These calculated values have been blurred a little, so none is exact

Formula  Space group  Case  Theory  Remark  Result
monoclinic HfO2  -  F_O-La_Hf pair  approximate HSE06  -  binding energy of the complex (energy cost of separating the pair) for (F_O-La_Hf)′′ from F_O′ + La_Hf′ 0.79 eV
theta-Al2O3  -  Hf_Al-Hf_Al pair  approximate HSE06  -  E(2+/+) - E_VBM 5.03 eV
TiSrO3  I4/mcm, no. 140  interstitial Hf (Hf_i) diffusion, tetragonal, +3 charge state, unpaired electrons: 1  approximate r2SCAN  -  three-dimensional migration energy 2.76 eV
diamond cubic Si  Fd-3m, no. 227  Au_Si-O_i pair  approximate HSE06  -  acceptor ionization energy (0/-) 0.77 eV
zinc blende GaAs  F-43m, no. 216  In_Ga-V_Ga pair  approximate HSE06  In_Ga–v_Ga can rearrange into a lower defect; v_Ga can rearrange into a lower defect  binding energy of the complex (energy cost of separating the pair) for (In_Ga-V_Ga)′′ from In_Ga^{×} + V_Ga′′ 0.36 eV
anatase TiO2  -  Y_Ti-Y_Ti pair  approximate HSE06  the host may rearrange around Y_Ti–Y_Ti(+1); the host may rearrange around Y_Ti(+1)  binding energy of the complex (energy cost of separating the pair) for (Y_Ti-Y_Ti)^{•} from Y_Ti^{×} + Y_Ti^{•} 0.3 eV
HfZrO4  Pc  Al on Zr's site next to Y on Zr's site, an ordered alloy  approximate HSE06  -  E_CBM - E(0/2-) 4.29 eV
wurtzite GaN  P63mc  Sc on Ga's site next to interstitial N  approximate HSE06  -  E_CBM - E(2+/+) 2.26 eV
alpha-quartz GeO2  -  Si_Ge-V_O pair  approximate HSE06  -  binding energy of the complex (energy cost of separating the pair) for (Si_Ge-V_O)^{×} from Si_Ge^{×} + V_O^{×} -1.23 eV
C  Fd-3m  Ge on C's site next to interstitial H  approximate HSE06  Ge_C–H_i(0) is lower with its parts further apart  binding energy of the complex (energy cost of separating the pair) for neutral defects 0.65 eV
β-Ga2O3  C2/m, no. 12  Ge_Ga-N_O pair  approximate HSE06  Ge_Ga–N_O(+5) is lower with its parts further apart; Ge_Ga–N_O(+5) may not be converged; the host may rearrange around Ge_Ga–N_O(+3)  E(5+/3+) - E_VBM 0.52 eV
hafnon (HfSiO4)  -  F_O-La_Hf pair  approximate HSE06  the host may rearrange around F_O–La_Hf(-2); the host may rearrange around F_O(-1)  binding energy of the complex (energy cost of separating the pair) for n-type limit, EF = Ec -0.18 eV
monoclinic ZrO2  P21/c  Ga on Zr's site next to Hf on Zr's site  approximate HSE06  -  binding energy of the complex (energy cost of separating the pair) for neutral defects 0.46 eV
wurtzite ZnO  P63mc  Cl on O's site next to N on O's site  approximate HSE06  -  binding energy of the complex (energy cost of separating the pair) for (Cl_O-N_O)^{×} from Cl_O^{•} + N_O′ 0.46 eV
bixbyite In2O3  Ia-3, no. 206  Zr_In-V_O pair  approximate HSE06  -  binding energy of the complex (energy cost of separating the pair) for (Zr_In-V_O)^{•••} from Zr_In^{•} + V_O^{••} -0.95 eV
Cu2O  Pn-3m, no. 224  interstitial Co (Co_i) diffusion, cuprite, neutral, unpaired electrons: 3  approximate r2SCAN  The search reached its limit of time before it had tried every likely hop, so a lower path is likelier than usual; Not every hop of the path was converged in the final supercell  three-dimensional migration energy 0.92 eV